Properties predicted by machine learning.

- film of LiZn(110) on MgAg(110): ML-r2SCAN+rVV10 (remark: this method failed a lab check) interface separation energy 1.93 J/m^2
- Pnna GeAsSe(001) on P63/mmc BN(0001): ML-r2SCAN+rVV10 (remark: this method failed a lab check) interface separation energy 0.27 J/m^2